Machine-learning estimates, not calculations

crystal  theory  remark  result
Pd2Ge (10-10) grown on TaRu (101)  surrogate r2SCAN+rVV10  -  work per unit area to separate the interface into two free surfaces 3.9 J/m^2
Ti2O (10-10) grown on SnTe (110)  surrogate r2SCAN+rVV10  this method failed a lab check: work of separation  work per unit area to separate the interface into two free surfaces 2.5 J/m^2
Ag (001)–corundum-structured In2O3 (01−12) interface  surrogate r2SCAN+rVV10  this method failed a lab check: a work of adhesion's change between two substrates  reversible work per unit area to separate the interface into two free surfaces 1.3 J/m^2
P21/m HfTe3(001) on Pnma LaInO3(110)  surrogate r2SCAN+rVV10  this method failed a lab check: work of separation  work per unit area to separate the interface into two free surfaces 0.4 J/m^2
Dy (10-10) grown on Pt5Se4 (001)  surrogate r2SCAN+rVV10  -  work per unit area to separate the interface into two free surfaces 3.1 J/m^2
LaCuO3 (11-20) grown on cubic GeTe (100)  surrogate r2SCAN+rVV10  this method failed a lab check: work of separation  work per unit area to separate the interface into two free surfaces 1.7 J/m^2
P-3m1 ZrTe2(0001) on P63/mmc NiSb(10-10)  surrogate r2SCAN+rVV10  -  work per unit area to separate the interface into two free surfaces 0.4 J/m^2
I4/mcm Ta5Si3(110) on R-3m LiCoO2(0001)  surrogate r2SCAN+rVV10  this method failed a lab check: work of separation  work per unit area to separate the interface into two free surfaces 1.8 J/m^2
V (100) grown on GaS (0001)  surrogate r2SCAN+rVV10  this method failed a lab check: work of separation  work per unit area to separate the interface into two free surfaces 2.6 J/m^2
Cu15Si4 (110) grown on CuInO2 (11-20)  surrogate r2SCAN+rVV10  this method failed a lab check: work of separation  work per unit area to separate the interface into two free surfaces 1.9 J/m^2
β-W (100) grown on Ti3B4 (001)  surrogate r2SCAN+rVV10  -  work per unit area to separate the interface into two free surfaces 4.6 J/m^2
AlB2-type YSi2 (10-11) grown on LaNbO4 (22-1)  surrogate r2SCAN+rVV10  this method failed a lab check: work of separation  work per unit area to separate the interface into two free surfaces 1 J/m^2